At the ML-DFT (r2SCAN) level, TlK3S2 in No. 164 shows a B0 of 20.7 GPa.
According to ML-DFT (r2SCAN), a (201) slab of Gd2BN in No. 12 has a surface energy σ of 1.01 J/m2.
According to ML-DFT (r2SCAN), an amorphous SiO2/HfO2 stack with an oxide layer whose cations are 50% lanthanum and 50% promethium (remark: a learned potential made the glass; this method failed a lab check; the HfO2 is largely crystalline) has a threshold voltage shift of -0.608 V.
According to ML-r2SCAN+rVV10, ordered Ga0.5Al0.5Sb in No. 122 has a lattice contribution to the thermal conductivity at 300 K (directional average, single isotope per element, r2SCAN + BTE) of 42 W/(m K).
According to ML-r2SCAN with HSE06's shift, a-Pb0.55Ge0.23Ti0.22O1.45 (remark: a learned potential made the glass; this method failed a lab check) has a predicted band gap energy by the Tauc method of 3.51 eV.
At the ML-DFT (r2SCAN) level, Rb2F5 in No. 15 shows a formation energy per atom of -1.78 eV/atom.
At the ML-DFT (r2SCAN) level, a neutral Be vacancy in Hf2BeAlTe2 in C2 (Be-rich) shows a defect formation enthalpy ΔHf of 0.86 eV.
According to ML-DFT (r2SCAN), Ti6Ga5Al in No. 12 has a bulk resistivity at room temperature of 22.2 μΩ-cm.